hexagonal CuS(0001) grown on cubic BAs(110), lattice match 3
functional: ML-r²SCAN+rVV10
remark: this method failed a lab check
work of separation: 1.00 J m⁻²

LaRu2 on a GaSb(100) substrate
functional: ML-r²SCAN with HSE06 band edges
remark: this method failed a lab check
Φ_Bn: 0.11 eV